Surrogate-model predictions

Formula; Symmetry; System; Method; Remark; Result
ZrSiO4; I41/amd; Ag on Si's site next to a vacancy of Zr; ML-estimated HSE06; shallow levels aren't counted; (−1/0) acceptor level below the conduction band 4.91 eV
alpha-quartz GeO2; -; boron–hafnium defect pair (B_Ge–Hf_Ge); ML-predicted HSE06; shallow levels aren't counted; (−1/0) acceptor level below the conduction band 3.65 eV
2H-WSe2; P63/mmc; Cd on W's site next to interstitial Ni; ML-HSE06; shallow levels aren't counted; (−1/0) acceptor level below the conduction band 0.98 eV
ordered Hf0.5Zr0.5O2; Pc; potassium–silicon defect pair (K_Hf–Si_Zr), an ordered alloy; ML-HSE06; shallow levels aren't counted; (−3/−1) transition level below the conduction band 3.58 eV